Surrogate-model predictions

Crystal & Functional & Remark & Work of separation W$_{sep}$ [J m-2] \\
\hline
cubic MgCu$_{2}$(111) covered by cubic TiRe(110) & ML-r2SCAN+rVV10 & - & 3.86 \\
cubic LuNiSb(110) covered by cubic La(110) & ML-r2SCAN+rVV10 & this method failed a lab check: work of separation & 2.13 \\